Predictions of a model fitted to DFT for real and hypothetical materials (not simulated directly).

At the ML-DFT (r2SCAN) level, the Mo host with In solute at T = 600 K shows a free energy of grain boundary segregation of -0.93 eV. At the ML-DFT (r2SCAN) level, Zr in Ru at 450 K shows a free energy of grain boundary segregation of -0.67 eV.